These calculated values have been blurred a little, so none is exact

Within approximate HSE06, the Ti_Si-V_N complex in β-Si3N4 (P63/m) is found to have a reaction energy gain for Ti_Si(0) + v_N(+1) → Ti_Si–v_N(+1) of 1.1 eV.

The Ge_Si-Cu_i complex in diamond cubic Si (Fd-3m) was studied in approximate HSE06, where its E(+1/0) − E_VBM equals 1.1 eV.

Ca on Zr's site next to Nb on Zr's site in baddeleyite (ZrO2) was studied in approximate HSE06, where its binding energy (positive if they attract) (Ca_Zr(-2) + Nb_Zr(+1) → Ca_Zr–Nb_Zr(-1)) equals 0.45 eV.

Within approximate HSE06, F at a site normally held by O and F substituting for O on neighbouring sites in alpha-quartz SiO2 (P3221) is found to have an energy lowering upon pairing, F_O(+1) + F_O(+1) → F_O–F_O(+2) of -0.69 eV.